Estimates for ideal, clean interfaces

Fm-3m LaTe(100) on Immm Na2PtO2(001)
functional: ML-r²SCAN+rVV10
remark: this method failed a lab check: work of separation
work of separation: 1.21 J m-2

Pnma Ru4Si3(001) on Fd-3m LaRh2(100)
functional: ML-r²SCAN+rVV10
work of separation: 3.77 J m-2

Ca(001) on top of rock salt-structured ZrN(001)
functional: ML-r²SCAN+rVV10
remark: this method has passed no lab check, and failed one on pairs that react
work of separation: 1.3 J m-2

P63/mmc WS2(0001) on P63mc GaN(0001)B
functional: ML-r²SCAN+rVV10
work of separation: 0.46 J m-2

P-3m1 Co2AlSi2(01-11) on Fm-3m Pt(111)
functional: ML-r²SCAN+rVV10
work of separation: 4.07 J m-2

Cmce Ga(100) on R-3m RbTmS2(10-14)
functional: ML-r²SCAN+rVV10
remark: this method failed a lab check: work of separation
work of separation: 0.76 J m-2

P-62m CaP(10-10) on P63mc ZnO(11-20)
functional: ML-r²SCAN+rVV10
work of separation: 1.74 J m-2

Fm-3m Cu(110) on Pm-3m PdCu3(110)
functional: ML-r²SCAN+rVV10
work of separation: 4.29 J m-2

P63/mmc AuSn(10-11) on R-3m LaCuO2(01-12)
functional: ML-r²SCAN+rVV10
remark: this method failed a lab check: work of separation
work of separation: 0.91 J m-2

I41/amd Sn(110) on R-3m CuRhO2(10-14)
functional: ML-r²SCAN+rVV10
remark: this method failed a lab check: work of separation
work of separation: 2.18 J m-2

R-3 Pd20Te7(11-20) on Fm-3m CaF2(111)
functional: ML-r²SCAN+rVV10
remark: this method failed a lab check: work of separation
work of separation: 0.36 J m-2

P42/mnm RuIn3(101) on R-3m BaTiF6(01-12)
functional: ML-r²SCAN+rVV10
work of separation: 0.58 J m-2

Im-3m Nb(110) on Pm-3m PrHg(100)
functional: ML-r²SCAN+rVV10
work of separation: 2.68 J m-2

P-3m1 Ti2O(10-10) on R-3c CaCO3(0001)
functional: ML-r²SCAN+rVV10
remark: this method failed a lab check: work of separation
work of separation: 1.59 J m-2

P-3m1 Ta2C(01-11) on P63/mmc Lu(10-11)
functional: ML-r²SCAN+rVV10
work of separation: 3.43 J m-2

R-3m Y2C(10-14) on P6422 TaSi2(10-10)
functional: ML-r²SCAN+rVV10
work of separation: 2.83 J m-2

P63/mmc Ru(0001) on Pm-3m CoAl(110)
functional: ML-r²SCAN+rVV10
work of separation: 5.02 J m-2

P4/mmm TiAl(001) on I4/m Nb21S8(110)
functional: ML-r²SCAN+rVV10
work of separation: 3.95 J m-2

Pd(111) on top of C(001) (diamond type)
functional: ML-r²SCAN+rVV10
remark: this method failed its lab check
work of separation: 3.75 J m-2

Pnma SrCaGe(001) on R-3c GaF3(0001)
functional: ML-r²SCAN+rVV10
work of separation: 2.75 J m-2

P-3m1 CaMg2N2(10-11) on F-43m AlAs(110)
functional: ML-r²SCAN+rVV10
work of separation: 0.73 J m-2

Pnnm PtGe2(010) on Pm-3m YZn(110)
functional: ML-r²SCAN+rVV10
work of separation: 2.54 J m-2

Pm-3m TiIr3(111) on R-3 La4Ti3O12(01-12)
functional: ML-r²SCAN+rVV10
remark: this method failed a lab check: work of separation
work of separation: 1.81 J m-2

Fm-3m YH2(111) on R-3m Bi2Te2S(0001)
functional: ML-r²SCAN+rVV10
remark: this method failed a lab check: work of separation
work of separation: 0.84 J m-2

Cm ScAl3N4(010) [wurtzite (11-20)] on R-3m Sr3V2O8(0001)
functional: ML-r²SCAN+rVV10
work of separation: 1.22 J m-2

Fm-3m Ag(100) on Cmcm YGe3(001)
functional: ML-r²SCAN+rVV10
work of separation: 1.81 J m-2

I41md NbAs(001) on Fm-3m LaTe(100)
functional: ML-r²SCAN+rVV10
work of separation: 2.16 J m-2

Pa-3 PdSb2(100) on F-43m YPtSb(100)
functional: ML-r²SCAN+rVV10
remark: this method failed a lab check: work of separation
work of separation: 1.72 J m-2

Fm-3m CaSe(100) on P-3m1 CaMg2N2(0001)
functional: ML-r²SCAN+rVV10
work of separation: 0.62 J m-2

I4/m Nb5Te4(110) on Pbca ZnAs(001)
functional: ML-r²SCAN+rVV10
remark: this method failed a lab check: work of separation
work of separation: 0.63 J m-2

I4/m Hf5Te4(100) on Pm-3m Na3OCl(110)
functional: ML-r²SCAN+rVV10
remark: this method failed a lab check: work of separation
work of separation: 0.24 J m-2

F-43m BAs(110) on P2/c InTaO4(010)
functional: ML-r²SCAN+rVV10
work of separation: 1.5 J m-2